ML-DD-RSH-CAM gives a substitutional As impurity at the S site in monoclinic LiSrSbS$_3$ (P2$_1$/c, #14) (remark: further charges may be stable) an acceptor ionization energy (-1/0) of 1.36 eV.
ML-DFT-HSE06 gives Mg on Ga's site in GaBr5 (I4/m) (remark: further charges may be stable) an acceptor ionization energy (-1/0) of 0.82 eV.
ML-r2SCAN with HSE06 band edges gives a substitutional N impurity at the O site in tetragonal AgMgAsO$_4$ (I-4, #82) (remark: further charges may be stable) an acceptor ionization energy (-1/0) of 2.43 eV.
ML-DFT-HSE06 gives a substitutional S impurity at the P site in cubic gallium phosphide (GaP) (F-43m, #216) (remark: further charges may be stable) an acceptor ionization energy (-1/0) of 2.28 eV.
ML-r2SCAN+rVV10 with HSE06 band edges gives a substitutional N impurity at the S site in rhombohedral rubidium dysprosium sulfide (RbDyS$_2$) (R-3m, #166) (remark: further charges may be stable; 4f levels left out) an acceptor ionization energy (-1/0) of 0.89 eV.
ML-DD-RSH-CAM predicts that the H interstitial in monoclinic platinum tin sulfide (Pt$_2$SnS$_6$) (C2/m, #12) (remark: further charges may be stable) has an acceptor ionization energy (-1/0) of 1.76 eV.
ML-DFT-HSE06 predicts that a substitutional Al impurity at the Si site in orthorhombic SrAg$_2$SiS$_4$ (I222, #23) (remark: further charges may be stable) has an acceptor ionization energy (-1/0) of 0.00 eV.
ML-r2SCAN with HSE06 band edges gives P on Se's site in AgAl3P2Se2 (P-4m2) (remark: further charges may be stable) an acceptor ionization energy (-1/0) of 1.04 eV.
ML-r2SCAN+rVV10 with HSE06 band edges gives a substitutional N impurity at the Se site in orthorhombic silver tin selenide (Ag$_2$SnSe$_3$) (Cmc2$_1$, #36) (remark: further charges may be stable) an acceptor ionization energy (-1/0) of 0.12 eV.
ML-r2SCAN with HSE06 band edges predicts that a missing Cr atom in triclinic barium chromium sulfide (BaCr$_{10}$S$_{16}$) (P-1, #2) (remark: further charges may be stable) has an acceptor ionization energy (-1/0) of 0.58 eV.
ML-r2SCAN with HSE06 band edges predicts that a Sr antisite on the W site in tetragonal strontium calcium tungsten oxide (Sr$_3$Ca$_2$W$_5$O$_{20}$) (I4$_1$/a, #88) (remark: further charges may be stable) has an acceptor ionization energy (-1/0) of 2.18 eV.
ML-DFT-HSE06 gives Sn on As's site in Ca3Ge2As4 (P21/c) (remark: further charges may be stable) an acceptor ionization energy (-1/0) of 0.50 eV.
ML-DFT-HSE06 gives Pb vacancy in PbGeTe2 (P4/mmm) (remark: further charges may be stable) an acceptor ionization energy (-1/0) of 0.00 eV.
ML-DFT-HSE06 gives the H interstitial in rhombohedral rhodium trifluoride (RhF$_3$) (R-3c, #167) (remark: further charges may be stable) an acceptor ionization energy (-1/0) of 2.81 eV.
ML-r2SCAN with HSE06 band edges predicts that Pd on Bi's site in ZnBi (Pbca) (remark: further charges may be stable) has an acceptor ionization energy (-1/0) of 0.07 eV.
ML-r2SCAN+rVV10 with HSE06 band edges predicts that In on Sn's site in SnTe (Pnma) (remark: further charges may be stable) has an acceptor ionization energy (-1/0) of 0.05 eV.